Estimates, from a fitted model

# ML-estimated bulk modulus [gigapascals]; ML-estimated coefficient of linear thermal expansion [×10⁻⁶ K⁻¹]; ML-estimated thermal conductivity k [W/(m K)]; ML-estimated ΔH_f [eV/atom]; ML-estimated melting point [K]
Al$_6$S | 75, 13, 21.8, -0.25, 1087
MnAl$_{0.99}$Sn$_{0.01}$Cu$_2$ | 110, 16, 53, -0.17, 1314
Zn$_2$NaAs$_3$O$_{10}$ | 74, 10, 2.66, -1.67, 1165
KAlGeO$_4$ (No. 173) | 55, 11, 2.96, -2.62, 1534
K$_3$V$_{11}$O$_{29}$ | 58, 19, 2.26, -2.42, 1073
Ta$_{0.38}$W$_{0.62}$B | 332, 5.5, 42.0, -0.58, 3031
CaNiTi2O6 | 170, 11, 2.70, -2.95, 1929
Sm4CdS4O3 | 95, 10, 2.18, -2.77, 1807
Ti$_5$Se$_2$ | 124, 12, 2.72, -0.82, 1819
AgCo2S2 | 83, 14, 6.5, -0.34, 1182
AgH$_{0.2}$Cl$_{0.8}$ (No. 225) | 35.6, 28, 0.410, -0.47, 644
VCo$_2$ | 214, 10, 17.2, -0.14, 1523
Cr$_4$Ga$_2$O$_{15}$ | 33.4, 13, 3.83, -1.71, 858
Nb2Pd4O9 | 153, 7.8, 5.4, -1.64, 1560
GdPd3Si0.0875B0.2625 | 145, 12, 16.4, -0.81, 1615
Pt0.33Ge0.67 | 134, 12, 21.4, -0.36, 1138
SrMgGe$_2$O$_6$ | 99, 9, 3.83, -2.59, 1653
K$_3$ScF$_6$ | 35.7, 26, 2.18, -3.58, 1269
ScInO3 | 181, 7.6, 13.5, -2.92, 2411
palladium tetrachloride | 15.7, 26, 3.26, -0.41, 386
Mn$_2$Sb$_{0.4}$P$_{0.6}$ | 80, 22, 4.97, -0.32, 1239
Ba$_{0.76}$La$_{0.24}$FeO$_{2.833}$ | 141, 11, 2.92, -2.51, 1745
Er$_2$Ti$_4$N$_6$C | 222, 9, 12.0, -1.67, 2394
Zr$_{2.86}$N$_{3.18}$O$_{0.82}$ | 221, 7.5, 6.5, -2.17, 2657